ML-r2SCAN with HSE06's shift predicts that amorphous Si₂₄.₆Mg₅.₆Zr₄.₉O₆₄.₈ (remark: a learned potential made the glass; this method failed a lab check) has a predicted Tauc bandgap Eg of 5.89 eV.

ML-r2SCAN with HSE06's shift gives amorphous C58Hf22Nb20 oxynitride with 32% N (remark: a learned potential made the glass; this method failed a lab check) a predicted Tauc bandgap Eg of 3.40 eV.